Predictions of a model fitted to DFT for materials that may not exist:

Formula	Functional	Contact potential [eV]
Fm-3m Ir(111)/P-31c Ti6O(0001) interface	ML-r2SCAN+rVV10	0.94
I4/mmm MoSi2(001)/Fm-3m Rh(111) interface	ML-r2SCAN+rVV10	-0.62
I-4 Ni3P(110)/Fm-3m LaSe(100) interface	ML-r2SCAN+rVV10	2.54
Pa-3 PdSb2(100)/Pnma NiGe(001) interface	ML-r2SCAN+rVV10	0.14
R-3c LaCuO3(11-20) on Fm-3m NbN(100)	ML-r2SCAN+rVV10	2.89
Pm-3m CoGa(110)/P6/mmm HfB2(10-11) interface	ML-r2SCAN+rVV10	0.62
Fm-3m Al(111)/P4/mbm Mo3B2(110) interface, coincidence cell 3	ML-r2SCAN+rVV10	-0.77
Pm-3m RuAl(110)/Fm-3m Pt(111) interface	ML-r2SCAN+rVV10	-0.98
Cmcm Hf3AlN(001)/Cmcm LaRh(010) interface	ML-r2SCAN+rVV10	1.18
Pm-3m CuAu3(100)/P63/mmc PtSn(10-11) interface	ML-r2SCAN+rVV10	0.07
P6/mmm LaZn5(0001) on Fm-3m Ni(111)	ML-r2SCAN+rVV10	-0.30
Pm-3m LuPd(110)/Fm-3m Rh(110) interface	ML-r2SCAN+rVV10	-1.06
P213 PdGa(100) on P63/mmc Cr2AlC(0001)	ML-r2SCAN+rVV10	-0.18
Fm-3m HfN(100)/P63/mmc Be(10-10) interface	ML-r2SCAN+rVV10	-2.47
R32 Ni3S2(10-11)/Pmmn Cu3Al(100) interface	ML-r2SCAN+rVV10	-0.23
I41/amd Mo2N(101)/I41/amd Sn(110) interface	ML-r2SCAN+rVV10	-0.68
Pa-3 PdAs2(111)/Fddd ZrSi2(010) interface	ML-r2SCAN+rVV10	0.47
I4/mmm Mn2Au(103)/P4/mmm Ba2Nb5O9(001) interface	ML-r2SCAN+rVV10	1.61
Pm-3m MgAu(100) on P4/mmm FePt(001)	ML-r2SCAN+rVV10	-0.29
Fm-3m Th(111)/P63/mmc Ta4AlC3(0001) interface	ML-r2SCAN+rVV10	-1.28
Im-3m Cs(110)/P-3m1 Zr5Te6(10-11) interface	ML-r2SCAN+rVV10	-1.98
P6/mmm YCu5(0001) on P21/c Co2In9(001)	ML-r2SCAN+rVV10	0.18
I4/mmm TiAl3(101)/Fd-3m NdPt2(111) interface	ML-r2SCAN+rVV10	0.32
I4/mmm ZrAl3(001) on P-6m2 WN(0001)	ML-r2SCAN+rVV10	-1.21
Fm-3m Rh2P(111)/Im-3m Ta(110) interface	ML-r2SCAN+rVV10	-0.27
Pm-3m ZrRh3(111)/Fm-3m Th(111) interface	ML-r2SCAN+rVV10	0.84
R-3m Ti8C5(01-12)/P63/mmc PtSn(10-11) interface, coincidence cell 2	ML-r2SCAN+rVV10	-0.95
Pnma TiSi(110)/R-3m Ti5Al2C3(0001) interface	ML-r2SCAN+rVV10	-0.68
Ccce AuSn4(001)/Fm-3m Cu(110) interface	ML-r2SCAN+rVV10	-0.20
Fm-3m Co2MnSi(111) on I4/mcm CuAl2(101), fit 2	ML-r2SCAN+rVV10	-0.60
P6/mmm YbSi2(10-11)/Cmmm Ta5B6(010) interface	ML-r2SCAN+rVV10	-1.15
Pm-3m NdCd(111)/Pm-3m YMg(111) interface	ML-r2SCAN+rVV10	0.22